Estimated by a model fitted to DFT

* baddeleyite-type hafnium oxide, Fe-Be pair (Fe_{Hf}–Be_{i}): estimated hybrid DFT (HSE06) complex binding energy for Fe_{Hf}′ + Be_{i}•• ⇌ (Fe_{Hf}–Be_{i})• (energy released on pairing) 1.03 eV